{"formula": "largely disordered Os3Ca on amorphous SiO2", "xc": "ML-DFT (r2SCAN)", "remark": "a learned potential made the glass", "work of adhesion Wad for rigid separation [J/m2]": 2.73}
{"formula": "Ta3Pt on top of silica", "xc": "ML-DFT (r2SCAN)", "remark": "a learned potential made the glass", "work of adhesion Wad for rigid separation [J/m2]": 2.05}
{"formula": "largely disordered Ti3Ni on top of alumina", "xc": "ML-DFT (r2SCAN)", "remark": "a learned potential made the glass", "work of adhesion Wad for rigid separation [J/m2]": 4.13}
{"formula": "crystalline NbAlC2 on top of hafnium oxide", "xc": "ML-DFT (r2SCAN)", "remark": "a learned potential made the glass", "work of adhesion Wad for rigid separation [J/m2]": 2.75}
{"formula": "Os3Ti on top of zirconia", "xc": "ML-DFT (r2SCAN)", "remark": "a learned potential made the glass", "work of adhesion Wad for rigid separation [J/m2]": 3.22}
{"formula": "largely disordered Zn3Sn on top of alumina", "xc": "ML-DFT (r2SCAN)", "remark": "a learned potential made the glass", "work of adhesion Wad for rigid separation [J/m2]": 0.76}
{"formula": "ReLa on top of zirconia", "xc": "ML-DFT (r2SCAN)", "remark": "a learned potential made the glass", "work of adhesion Wad for rigid separation [J/m2]": 3.16}
{"formula": "crystalline scandium on top of alumina", "xc": "ML-DFT (r2SCAN)", "remark": "a learned potential made the glass", "work of adhesion Wad for rigid separation [J/m2]": 4.69}
{"formula": "Os3Ni on top of hafnium oxide, interfacial oxygen 2 nm⁻²", "xc": "ML-DFT (r2SCAN)", "remark": "a learned potential made the glass", "work of adhesion Wad for rigid separation [J/m2]": 2.16}
{"formula": "Ru3Sr on top of alumina, interfacial oxygen 4.5 nm⁻²", "xc": "ML-DFT (r2SCAN)", "remark": "a learned potential made the glass", "work of adhesion Wad for rigid separation [J/m2]": 2.18}
{"formula": "crystalline TiW on top of zirconia, interfacial oxygen 2 nm⁻²", "xc": "ML-DFT (r2SCAN)", "remark": "a learned potential made the glass", "work of adhesion Wad for rigid separation [J/m2]": 4.13}
{"formula": "Ta3Mo on top of alumina", "xc": "ML-DFT (r2SCAN)", "remark": "a learned potential made the glass", "work of adhesion Wad for rigid separation [J/m2]": 2.92}
{"formula": "Mg3Fe on top of alumina", "xc": "ML-DFT (r2SCAN)", "remark": "a learned potential made the glass", "work of adhesion Wad for rigid separation [J/m2]": 1.51}
{"formula": "Sb3Ru on top of hafnium silicate, interfacial oxygen 2 nm⁻²", "xc": "ML-DFT (r2SCAN)", "remark": "a learned potential made the glass", "work of adhesion Wad for rigid separation [J/m2]": 0.68}
{"formula": "Tl3Nb on amorphous ZrO2", "xc": "ML-DFT (r2SCAN)", "remark": "a learned potential made the glass", "work of adhesion Wad for rigid separation [J/m2]": 0.45}
{"formula": "Mo3Cr on amorphous ZrO2", "xc": "ML-DFT (r2SCAN)", "remark": "a learned potential made the glass", "work of adhesion Wad for rigid separation [J/m2]": 2.95}
{"formula": "Bi3Zr on top of alumina", "xc": "ML-DFT (r2SCAN)", "remark": "a learned potential made the glass", "work of adhesion Wad for rigid separation [J/m2]": 0.42}
{"formula": "largely disordered ScTa on top of zirconia", "xc": "ML-DFT (r2SCAN)", "remark": "a learned potential made the glass", "work of adhesion Wad for rigid separation [J/m2]": 4.92}
{"formula": "Zn3Ni on top of zirconia", "xc": "ML-DFT (r2SCAN)", "remark": "a learned potential made the glass", "work of adhesion Wad for rigid separation [J/m2]": 0.94}
{"formula": "largely disordered Ni3Ir on amorphous HfO2 with 4.5 O/nm² between them", "xc": "ML-DFT (r2SCAN)", "remark": "a learned potential made the glass", "work of adhesion Wad for rigid separation [J/m2]": 2.30}
{"formula": "AuCo on amorphous ZrO2 with 7 O/nm² between them", "xc": "ML-DFT (r2SCAN)", "remark": "a learned potential made the glass", "work of adhesion Wad for rigid separation [J/m2]": 2.56}
{"formula": "crystalline NiW on top of alumina, interfacial oxygen 4.5 nm⁻²", "xc": "ML-DFT (r2SCAN)", "remark": "a learned potential made the glass", "work of adhesion Wad for rigid separation [J/m2]": 2.13}
{"formula": "crystalline MoTaN2 on top of alumina, interfacial oxygen 7 nm⁻²", "xc": "ML-DFT (r2SCAN)", "remark": "a learned potential made the glass", "work of adhesion Wad for rigid separation [J/m2]": 3.49}
{"formula": "crystalline RhW on amorphous HfO2", "xc": "ML-DFT (r2SCAN)", "remark": "a learned potential made the glass", "work of adhesion Wad for rigid separation [J/m2]": 2.60}